Formula  Theory  Remark  Valence offset (film less substrate) [eV]
trigonal SrSb₂O₆(101̄2)/tetragonal CuInSe₂(110) heterojunction  ML-r²SCAN+rVV10 with HSE06 band edges  -  -3.3
orthorhombic AlTaO₄(010)/cubic OsSi(110) heterojunction  ML-r²SCAN+rVV10 with HSE06 band edges  -  -4.0
tetragonal Bi₂O₂Se(112)/cubic SrTiO₃(110) heterojunction, fit 2  ML-r²SCAN+rVV10 with HSE06 band edges  -  1.6
rock-salt NdN(100)/cubic Ar(100) heterojunction  ML-r²SCAN+rVV10 with HSE06 band edges  4f levels left out  7.0
trigonal CaCd₂As₂(0001)/hexagonal MoTe₂(0001) heterojunction, fit 2  ML-r²SCAN+rVV10 with HSE06 band edges  -  0.9
trigonal AgScSe₂(101̄0)/cubic SnF₃(110) heterojunction, fit 2  ML-r²SCAN+rVV10 with HSE06 band edges  -  2.4
cubic MgS(100)/cubic GaN(100) heterojunction  ML-r²SCAN+rVV10 with HSE06 band edges  -  -0.2
Fm-3m Li2S(111) on P312 SrGeTeO6(11-22), fit 2  ML-r²SCAN+rVV10 with HSE06 band edges  -  2.5